Estimates, from a fitted model

# ML-estimated energy gap [eV]; ML-estimated enthalpy of formation from the elements [eV/atom]; ML-estimated polycrystalline bulk modulus [GPa]
NdAgSO: 2.5 -2.1 83
Cr₅Ge(PbS₃)₄: 0.9 -0.72 61
Sr2CaN2: 1.8 -0.79 64
Nd2Lu3In9Te18S3: 0.9 -0.9 34.5
WS₁.₉Se₀.₁: 2.0 -0.9 58
Y₂H₂SBr₂O₁₂: 5.0 -1.5 53
indium(III) chloride (InCl₃): 5.1 -1.4 13.4
ErV₂BTe₃O₁₄: 2.8 -2.1 58
B₁₂.₂₂C₀.₇₈N₂: 2.7 -0.37 218
Tm₁.₉Er₀.₁O₂S: 4.5 -3.6 128
Cs2RbBiCl6: 3.3 -1.8 15.4
P₂S₂.₉₉O₀.₀₁: 3.1 -0.25 13.6
Zn3As2H8O12 (Pnma): 4.7 -1.4 47.7
CaSrZnN2 (P-3m1): 1.9 -0.75 80
Ca₂NdPO₆: 5.9 -3.4 122
lutetium dysprosium vanadium oxide Lu₀.₃Dy₀.₇VO₄: 3.6 -3.2 135